compound & space group & case & method & remark & formation energy with Fermi level in mid gap [eV] \\
\hline
MoSe$_{2}$ & R3m & As$_{\mathrm{Mo}}$ defect, growth conditions most conducive to defect formation & ML-r2SCAN+rVV10 with HSE06 band edges & further charges may be stable & 2.53 \\